Surrogate-model predictions

surrogate r2SCAN+rVV10 predicts that Fm-3m TaN(100) on P-3m1 BaMg2As2(0001) (remark: this method failed a lab check: work of separation) has a work of separation of 0.92 J/m².
surrogate r2SCAN+rVV10 predicts that cubic Au(100)/hexagonal Ti3Al(0001) has a work of separation of 3.96 J/m².
surrogate r2SCAN+rVV10 predicts that P63/mmc Os(10-10) on F-43m AgI(110) (remark: this method failed a lab check: work of separation) has a work of separation of 1.58 J/m².
surrogate r2SCAN+rVV10 predicts that orthorhombic Pd7Se4(010)/orthorhombic CdUO4(010) (remark: this method failed a lab check: work of separation) has a work of separation of 0.88 J/m².
surrogate r2SCAN+rVV10 gives tetragonal W5Si3(110)/cubic Ag(100) a work of separation of 2.66 J/m².
surrogate r2SCAN+rVV10 predicts that Fm-3m Ba2MgWO6(100) on Fd-3m C(100) has a work of separation of 3.05 J/m².
surrogate r2SCAN+rVV10 predicts that cubic SrHg(111)/tetragonal Mn2Au(001) has a work of separation of 1.94 J/m².
surrogate r2SCAN+rVV10 predicts that cubic YNi2(100)/tetragonal HfSiS(001) has a work of separation of 1.95 J/m².
surrogate r2SCAN+rVV10 predicts that cubic SrMg(110)/cubic Ir3Ge7(100) has a work of separation of 2.23 J/m².
surrogate r2SCAN+rVV10 predicts that orthorhombic NiB(010)/hexagonal ScTe(10-11) has a work of separation of 2.27 J/m².
surrogate r2SCAN+rVV10 gives tetragonal TiSb2(112)/W(110) (Im-3m) a work of separation of 3.35 J/m².
surrogate r2SCAN+rVV10 gives hexagonal NiAs(10-10)/tetragonal AgAlSe2(101) (remark: this method failed a lab check: work of separation) a work of separation of 0.62 J/m².